Surrogate-model predictions

1. polar orthorhombic HfO2, Li_i-O_i complex: ML-HSE06 (remark: shallow levels aren't counted) transition level above valence band (+1/-1) 2.06 eV
2. theta-Al2O3, C_Al substitutional defect directly beside Sc at a site normally held by Al: ML-predicted HSE06 (remark: shallow levels aren't counted) ε(-1/-2) − E_V 6.06 eV
3. hafnon (HfSiO4), one Mg atom in place of a host Si atom paired with Be at an interstitial site at nearest-neighbour distance: surrogate HSE06 (remark: shallow levels aren't counted) thermodynamic +1/0 level above the valence band 0.7 eV
4. beta-Ga2O3 (C2/m), Cd_Ga-F_i complex: estimated HSE06 (remark: shallow levels aren't counted) location of ε(+1/0) above the valence band edge 0.41 eV
5. silicon, interstitial lithium beside a Cu_i interstitial: surrogate HSE06 (remark: shallow levels aren't counted) ε(+2/+1) − E_V 0.6 eV
6. wurtzite AlN, B on the Al site beside As in place of one N atom: ML-predicted HSE06 (remark: shallow levels aren't counted) ε(+4/+3) above the valence band maximum 0.28 eV
7. alpha-quartz SiO2 (P3221), Ga on Si's site next to Sc on Si's site: estimated HSE06 (remark: shallow levels aren't counted) +1/0 level, VBM-referenced 0.53 eV
8. 4H-SiC, Be_Si-Mg_C pair: ML-estimated HSE06 (remark: shallow levels aren't counted) position of the 0/-1 level above the VBM 1.75 eV
9. Hf0.5Zr0.5O2 in hafnia's polar orthorhombic form, with Hf and Zr in alternate (001) planes, Be on the Zr site paired with Na at a Zr site: estimated HSE06 (remark: shallow levels aren't counted) transition level above valence band (-3/-5) 2.31 eV
10. monoclinic ZrO2, Ga on Zr's site next to S on O's site: ML-predicted HSE06 (remark: shallow levels aren't counted) location of ε(+1/-1) above the valence band edge 2.23 eV
11. wurtzite GaN, nearest-neighbour pair of W substituting for Ga and one Cd atom in place of a host Ga atom: surrogate HSE06 (remark: shallow levels aren't counted) transition level for +2/+1 relative to the VBM 1.66 eV
12. orthorhombic Si2N2O, nearest-neighbor pair of a missing Si atom and S on the O site: ML-predicted HSE06 (remark: shallow levels aren't counted) ε(+2/0) − E_V 1.78 eV